1. Sn(100) on YTaO4(−111) (M′-fergusonite structure): ML-r²SCAN+rVV10 (remark: this method failed a lab check) work of separation W_sep 0.44 J/m2
2. PbTe(110) (Fm-3m)/Si(100) (Fd-3m) interface: ML-r²SCAN+rVV10 with HSE06 band edges barrier height for holes going from the film to the substrate -0.06 eV
3. amorphous Zn38Te38Se24: ML-r²SCAN+rVV10 (remark: a learned potential made the glass) ρ 5.21 g/cm3
4. melt-quenched amorphous Al-Hf-O-N (cation ratio Al:Hf = 70:30, N/(N+O) = 0.17): ML-r²SCAN+rVV10 (remark: a learned potential made the glass) elastic modulus (E) 164 GPa
5. SiAsSe(001) surface (space group Pnna): ML-r2SCAN valence band maximum below the vacuum level 5.96 eV
6. Y2Zn12Al5 (space group R-3m): ML-r2SCAN K_0 90 GPa
7. Ni4GaPt (space group Pmc21): ML-r2SCAN shear modulus 79 GPa
8. CrNi5Pt2 (space group Pbam): ML-r2SCAN enthalpy of formation -0.09 eV per atom